cubic gallium in Fd-3m, cubic, Si in dilute solid solution by ML-r2SCAN meta-GGA → dissolution energy from the elemental solute 0.54 eV
tetragonal bismuth in I41/amd, tetragonal, Ru in dilute solid solution by ML-r2SCAN meta-GGA → dissolution energy from the elemental solute 1.83 eV
In in I4/mmm, dilute Ti solute by ML-r2SCAN meta-GGA → dissolution energy from the elemental solute 0.28 eV
hexagonal titanium in P63/mmc, hexagonal, Mn in dilute solid solution by ML-r2SCAN meta-GGA → dissolution energy from the elemental solute 0.12 eV
Co in P63/mmc, dilute Pd solute by ML-r2SCAN meta-GGA → dissolution energy from the elemental solute 0.40 eV
rhombohedral antimony in R-3m, rhombohedral, Cu in dilute solid solution by ML-r2SCAN+rVV10 → dissolution energy from the elemental solute 1.14 eV
Be in Im-3m, dilute Ni solute by ML-r2SCAN meta-GGA → dissolution energy from the elemental solute -0.23 eV
cubic nickel in Fd-3m, cubic, Mn in dilute solid solution by ML-r2SCAN meta-GGA → dissolution energy from the elemental solute -0.46 eV
hexagonal hafnium in P63/mmc, hexagonal, Sc in dilute solid solution by ML-r2SCAN meta-GGA → dissolution energy from the elemental solute 0.02 eV
hexagonal ruthenium in P63/mmc, hexagonal, S in dilute solid solution by ML-r2SCAN meta-GGA → dissolution energy from the elemental solute 1.65 eV
hexagonal lanthanum in P63/mmc, hexagonal, Sn in dilute solid solution by ML-r2SCAN meta-GGA → dissolution energy from the elemental solute -1.78 eV